Predictions of a model fitted to DFT for known or invented materials (not first-principles results)

We ran ML-HSE06 hybrid DFT on CsTl(SH)2 in I4/m and found that its estimated minimum direct band gap is 2.96 eV.